These calculated values have been blurred a little, so none is exact

approximate HSE06 hybrid DFT run on α-Al2O3 (R-3c), defect pair of Cu at an interstitial site and La substituting for Al (Cu_i–La_Al) (remark: La_Al–Cu_i(+4) may not be converged) finished: complex binding energy for E_F at the VBM (positive = bound) = -0.93 eV
approximate HSE06 hybrid DFT run on AlN, defect pair of Zr substituting for Al and Mg substituting for Al (Zr_Al–Mg_Al) finished: complex binding energy for E_F at midgap (positive = bound) = 0.35 eV
approximate HSE06 hybrid DFT run on C-type Sc2O3, defect pair of H at an interstitial site and F substituting for O (H_i–F_O) finished: (0/1−) level relative to the valence band maximum = 5.45 eV
approximate HSE06 hybrid DFT run on α-SnO, defect pair of an O vacancy defect and K substituting for Sn (Vac_O–K_Sn) finished: complex binding energy for K_Sn^{1-} + Vac_O^{2+} → (K_Sn-Vac_O)^{1+} (positive = bound) = 0.57 eV
approximate HSE06 hybrid DFT run on 4H-SiC (P6_3mc), defect pair of Ga substituting for Si and B substituting for C (Ga_Si–B_C) (remark: B_C–Ga_Si(+4) can rearrange into a lower defect; B_C–Ga_Si(+4) may not be converged; at or just beyond a band edge in HSE06) finished: (4+/0) level relative to the valence band maximum = -0.26 eV
approximate HSE06 hybrid DFT run on MgO, defect pair of H at an interstitial site and Ga substituting for Mg (H_i–Ga_Mg) finished: (2+/0) level relative to the valence band maximum = 4 eV
approximate HSE06 hybrid DFT run on diamond-cubic Ge (Fd-3m), Ga on Ge's site next to Ga on Ge's site finished: complex binding energy for Ga_Ge^{1-} + Ga_Ge^{1-} → (Ga_Ge-Ga_Ge)^{2-} (positive = bound) = -0.67 eV
approximate HSE06 hybrid DFT run on InP, defect pair of an In vacancy defect and Si substituting for In (Vac_In–Si_In) (remark: Si_In–v_In can rearrange into a lower defect; v_In can rearrange into a lower defect) finished: complex binding energy for Si_In^{1+} + Vac_In^{3-} → (Si_In-Vac_In)^{2-} (positive = bound) = 0.96 eV